Estimates from a network trained on simulations for known or invented materials (not simulated directly).

disilver chromate (Ag2CrO4) (Pnma) by ML-r²SCAN -> shear modulus 11.6 GPa
Cr3Zn25Al4 (Fm-3m) by ML-r²SCAN -> shear modulus 50 GPa